Machine-learning estimates, not calculations

* BaF2(110) on top of FeSi(110): surrogate r²SCAN+rVV10 work of separation W_sep 0.6 J m⁻²
* WN(10-10) on top of ZnCO3(10-14): surrogate r²SCAN+rVV10 (remark: this method failed a lab check: work of separation) work of separation W_sep 0.4 J m⁻²
* PtSb(10-10) on top of MgAs4(100): surrogate r²SCAN+rVV10 (remark: this method failed a lab check: work of separation) work of separation W_sep 0.8 J m⁻²
* FePt(100) on top of RbAlF4(001): surrogate r²SCAN+rVV10 (remark: this method failed a lab check: work of separation) work of separation W_sep 0.1 J m⁻²
* MgAu(111) on top of SrSi6N8(010): surrogate r²SCAN+rVV10 (remark: this method failed a lab check: work of separation) work of separation W_sep 1.6 J m⁻²
* Fe(100) on top of Sr3BiN(100): surrogate r²SCAN+rVV10 (remark: this method failed a lab check: work of separation) work of separation W_sep 1 J m⁻²
* Fm-3m TiC(100) on P4/nbm BaAl2Te4(100): surrogate r²SCAN+rVV10 (remark: this method failed a lab check: work of separation) work of separation W_sep 0.3 J m⁻²
* SrHg(111) on top of HfSe2(0001): surrogate r²SCAN+rVV10 (remark: this method failed a lab check: work of separation) work of separation W_sep 1 J m⁻²
* R-3m SmSI(0001) on P42/mnm SnO2(100): surrogate r²SCAN+rVV10 work of separation W_sep 0.2 J m⁻²
* Im-3m Na(100) on Fm-3m Ag(110): surrogate r²SCAN+rVV10 work of separation W_sep 1.3 J m⁻²
* Nb3Sn(111) on top of BaF2(111): surrogate r²SCAN+rVV10 (remark: this method failed a lab check: work of separation) work of separation W_sep 1.3 J m⁻²
* P63mc PbI2(0001) on R-3m RbPrSe2(10-11): surrogate r²SCAN+rVV10 work of separation W_sep 0.2 J m⁻²
* HoTe(100) on top of Ti2O3(0001): surrogate r²SCAN+rVV10 work of separation W_sep 1.6 J m⁻²
* MgAl2O4(110) on top of BaMgF4(010): surrogate r²SCAN+rVV10 work of separation W_sep 1 J m⁻²
* C2/c NdNbO4(010) on P-3m1 CaZn2P2(0001): surrogate r²SCAN+rVV10 work of separation W_sep 0.7 J m⁻²
* Zr2Ni(101) on top of WB(112): surrogate r²SCAN+rVV10 work of separation W_sep 4.3 J m⁻²
* I4/m Hf5Te4(100) on Pm-3m NdCd(110): surrogate r²SCAN+rVV10 work of separation W_sep 1.2 J m⁻²
* V(100) on top of As2Se3(010): surrogate r²SCAN+rVV10 (remark: this method failed a lab check: work of separation) work of separation W_sep 3.7 J m⁻²
* Cr5B3(001) on top of Pd(100): surrogate r²SCAN+rVV10 work of separation W_sep 5.5 J m⁻²
* Os(0001) on SnO2-ended BaSnO3(001): surrogate r²SCAN+rVV10 (remark: this method failed a lab check: a work of adhesion's change between two substrates) work of separation W_sep 2.3 J m⁻²
* Fm-3m ErAs(100) on I-42d AgGaS2(101): surrogate r²SCAN+rVV10 (remark: this method failed a lab check: work of separation) work of separation W_sep 0.9 J m⁻²
* NbGa3(001) on top of W2B(001): surrogate r²SCAN+rVV10 work of separation W_sep 5.7 J m⁻²
* I4/mmm In(001) on Pm-3m SrHg(110): surrogate r²SCAN+rVV10 work of separation W_sep 1.4 J m⁻²
* Cu(111) on top of Pd4Se(001): surrogate r²SCAN+rVV10 work of separation W_sep 3.3 J m⁻²